Output of a DFT surrogate for real and hypothetical materials.

Compound	Space group	System	Method	Remark	Transition level above valence band (0/-1) [eV]
AlAs	F-43m	Mg on Al's site	ML-r2SCAN with HSE06 band edges	further charges may be stable	0.14
Ag2Cr3SbS8	R-3m	Cr on Ag's site	ML-r2SCAN+rVV10 with HSE06 band edges	further charges may be stable	1.05
GeS₂ (germanium disulfide)	P4₂/nmc	bromine substituting for sulfur	ML-r2SCAN+rVV10 with HSE06 band edges	further charges may be stable	1.56
Bi₂Mg₄O₉	P3̄c1	scandium substituting for magnesium	ML-r2SCAN with HSE06 band edges	further charges may be stable	2.78
KSb₃O₈	Cmcm	nitrogen substituting for oxygen	ML-r2SCAN with HSE06 band edges	further charges may be stable	2.38
BaSrGa2Se5	Pca21	Se vacancy	ML-DD-RSH-CAM	further charges may be stable	2.65
LaTa₃O₉	C2/m	carbon substituting for oxygen	ML-r2SCAN with HSE06 band edges	further charges may be stable	2.86
AgHAl₂O₄	P6̄m2	oxygen interstitial	ML-r2SCAN with HSE06 band edges	further charges may be stable	2.10
ordered MgSn₀.₅Si₀.₅P₂	I4̄	oxygen substituting for phosphorus	ML-r2SCAN with HSE06 band edges	further charges may be stable	1.29
CoAuIn₂S₄	Fmm2	gold-site vacancy	ML-r2SCAN with HSE06 band edges	further charges may be stable	0.33
LiSi₂N₃	Cmc2₁	sodium substituting for silicon	ML-hybrid DFT (HSE06)	further charges may be stable	1.46
CdZnSe2	Cm	N on Se's site	ML-r2SCAN+rVV10 with HSE06 band edges	further charges may be stable	0.06